{"formula": "tetragonal BaAgInSn₂", "sg": "I4mm", "xc": "ML-DFT-r2SCAN", "bulk modulus K [GPa]": 48.0}
{"formula": "ZnTiO3", "sg": "R-3", "case": "(0001) surface", "xc": "ML-r2SCAN+rVV10", "valence band maximum below the vacuum level [eV]": 6.63}
{"formula": "cubic Fr₂AgScF₆", "sg": "Fm-3m", "xc": "ML-DFT-r2SCAN", "electron effective mass [m0]": 0.50}
{"formula": "monoclinic La₃AlO₆", "sg": "C2", "xc": "ML-r2SCAN0", "ε_inf": 3.41}
{"formula": "FeAl2Si", "sg": "P63/mmc", "case": "(11-20) surface", "xc": "ML-DFT-r2SCAN", "surface energy [J/m^2]": 1.45}
{"formula": "hexagonal YHgSn", "sg": "P6₃mc", "case": "pair of Hg_Sn and Sn_Hg antisite defects, charge: 0", "xc": "ML-DFT-r2SCAN", "energy required to interchange two atoms on nearby lattice sites [eV]": 0.60}
{"formula": "tetragonal MgFeYO₄", "sg": "P4₁22", "xc": "ML-r2SCAN+U", "remark": "without LO-TO splitting", "highest-frequency Γ mode without LO–TO splitting [1/cm]": 672}
{"formula": "orthorhombic RaCaMn₂O₅", "sg": "Pmma", "xc": "ML-DFT-HSE06", "ε_inf": 4.70}
{"formula": "calcium in nickel at 750 K", "xc": "ML-DFT-r2SCAN", "grain boundary segregation free energy [eV]": -1.60}
{"formula": "triclinic Na₂CdCuBi₄As₅S₅", "sg": "P-1", "case": "temperature: 300", "xc": "ML-DFT-r2SCAN", "κL (avg., isotopically pure, 300 K, r2SCAN-BTE) [W m-1 K-1]": 0.81}
{"formula": "orthorhombic In₂B₃P₃NO (132)", "sg": "Cmcm", "xc": "ML-DFT-r2SCAN", "work function [eV]": 4.82}
{"formula": "TlSe(211)/Mg₃Sb₂(10-11) interface, fit 4", "xc": "ML-r2SCAN+rVV10 with HSE06 band edges", "band offset VBM(TlSe) − VBM(Mg₃Sb₂) [eV]": -0.52}
{"formula": "tetragonal PdIn (101)", "sg": "P4/mmm", "xc": "ML-r2SCAN+rVV10", "work function [eV]": 4.60}
{"formula": "a-SiO₂/a-HfO₂ heterostructure with a ternary oxide interlayer of 50 cation% Ga and 50 cation% Y", "xc": "ML-DFT-r2SCAN", "remark": "a learned potential made the glass; this method failed a lab check; the HfO2 is largely crystalline", "ΔVth [V]": -0.173}
{"formula": "monoclinic Ti₂AlC", "sg": "P2₁", "xc": "ML-DFT-r2SCAN", "remark": "without LO-TO splitting", "highest-frequency Γ mode without LO–TO splitting [1/cm]": 650}
{"formula": "monoclinic C₁₃H₁₀N₂O₃", "sg": "Cm", "xc": "ML-DFT-r2SCAN", "ε_inf": 3.11}
{"formula": "rhombohedral Cs₂RbAg₃Sb₂ (01-15)", "sg": "R-3m", "xc": "ML-DFT-r2SCAN", "surface energy [J/m^2]": 0.29}
{"formula": "orthorhombic FeGaN₂ (010)", "sg": "Pmc2₁", "case": "from the bulk band edges", "xc": "ML-DFT-r2SCAN", "valence band maximum below the vacuum level [eV]": 5.47}
{"formula": "tetragonal CsAuBrCl₂", "sg": "I4/mmm", "xc": "ML-r2SCAN+rVV10", "electron effective mass [m0]": 0.184}
{"formula": "monoclinic RuSnSe", "sg": "P2₁", "xc": "ML-r2SCAN+rVV10", "E_f [eV per atom]": -0.32}
{"formula": "tetragonal Ba₃SiSe₅", "sg": "I4/mcm", "case": "silicon on the selenium site, at the allowed chemical potentials that minimize its formation energy", "xc": "ML-r2SCAN with HSE06 band edges", "remark": "further charges may be stable", "defect formation energy E^f for a mid-gap Fermi level [eV]": 2.80}
{"formula": "Re(0001) on ZnTiO3(10−14) (ilmenite structure)", "xc": "ML-r2SCAN+rVV10 with HSE06 band edges", "barrier height ΦBn [eV]": 1.37}
{"formula": "La3V2O8(AsO4)", "sg": "C2/c", "xc": "ML-DFT-r2SCAN", "effective hole mass [m0]": 6.1}
{"formula": "monoclinic KNa₁₁BiTa₃O₁₆", "sg": "Cm", "xc": "ML-DFT-HSE06", "predicted band gap [eV]": 3.82}